Estimates, from a fitted model

Columns: ML-estimated dielectric constant; ML-estimated Debye temperature [K]; ML-estimated fusion temperature [K]; ML-estimated incompressibility [GPa]; ML-estimated heat of formation [eV atom⁻¹]
Sr3FeHO4 | 14.8 345 1520 78 -2.45
Cs2Cr2O7 | 6.5 182 725 17.4 -1.97
Ba3YTaMoO9 | 25.3 421 2231 142 -3.18
CoCl2PbO7 | 9.1 259 697 35.9 -0.52
Ca3Ta6Si4O26 | 35.6 470 1888 98 -3.19
Sc0.1Y0.9VO4 | 10.9 478 2030 135 -3.19
Ca2OTe [P4/nmm, no. 129] | 12.7 262 1905 58 -2.52